Approximate values from a learned model for possibly hypothetical materials (not first-principles results).

Mg3Mn2C3O10 (Cmc21), at 300 K
functional: ML-r²SCAN
lattice thermal conductivity: 4 W/(m K)

RbLu(BH4)4 (I41/a)
functional: ML-r²SCAN
electron density of states mass: 4 m_e